Estimates, from a fitted model

For each compound: ML-estimated shear modulus [GPa]; ML-estimated total thermal conductivity [W/(m K)]; ML-estimated melting point [kelvin]; ML-estimated Vickers hardness H_V [GPa]; ML-estimated bulk modulus [gigapascals]
Ge0.04Sn0.96S is 20.1 1.18 1028 0.75 34.0
Ge0.1Si0.9C1.017B0.015 is 180 97 2473 28 211
V8I is 57 11.6 1900 5.2 138
YHoO3 is 75 3.80 2531 7.8 153
TiBPO5 is 43.3 4.58 1195 8 65
NbTi6B3S6 is 92 12.3 2129 9 148
AlRh2B2 is 102 21.9 1702 11 222
CaPSb is 27.6 8.7 1211 3.2 42.3